Neural-network predictions for materials that may not exist:

Calculations on Al₈CoY₂ (space group P4/mmm, No. 123) with ML-DFT (r2SCAN) yield a R(650 nm) of 54.3 %.

With ML-DFT (r2SCAN), we obtain for TcNb₃ (space group P4/mmm, No. 123) a R(650 nm) of 62.1 %.

With ML-DFT (r2SCAN), we obtain for Ni₇CoFe₃V (space group Cm, No. 8) a R(650 nm) of 65.7 %.

With ML-DFT (r2SCAN), we obtain for YSiGe₂ (space group R-3m, No. 166) a R(650 nm) of 59.8 %.

Calculations on IrSb₂O₅ (space group Pmmn, No. 59) with ML-DFT (r2SCAN) yield a R(650 nm) of 19.2 %.

With ML-DFT (r2SCAN), we obtain for AgTi₆Te₂ (space group P-62m, No. 189) a R(650 nm) of 55.4 %.

With ML-DFT (r2SCAN), we obtain for PdMoSc (space group Imma, No. 74) a R(650 nm) of 61.9 %.

With ML-r2SCAN+rVV10, we obtain for RhS₂ (space group P-3m1, No. 164) a R(650 nm) of 37.9 %.

With ML-DFT (r2SCAN), we obtain for Pt₄Mg₅Ag (space group P4mm, No. 99) a R(650 nm) of 70.0 %.

With ML-DFT (r2SCAN), we obtain for SnPt₂Y₂ (space group P4/mbm, No. 127) a R(650 nm) of 53.9 %.

With ML-DFT (r2SCAN), we obtain for Al₅Y₄ (space group P2, No. 3) a R(650 nm) of 54.7 %.

Calculations on Y₄BS₃ (space group Cmmm, No. 65) with ML-DFT (r2SCAN) yield a R(650 nm) of 34.9 %.

Calculations on Ga₂Ag₃La (space group C2/m, No. 12) with ML-DFT (r2SCAN) yield a R(650 nm) of 61.9 %.

Calculations on Ti3TaSe8 (space group R-3m) with ML-r2SCAN+rVV10 yield a R(650 nm) of 41.9 %.

Calculations on NiFeGa₃ (space group Pmmn, No. 59) with ML-DFT (r2SCAN) yield a R(650 nm) of 52.7 %.

Calculations on Au₄Ir₁₀Fe₅Ca₆ (space group R3m, No. 160) with ML-DFT (r2SCAN) yield a R(650 nm) of 61.4 %.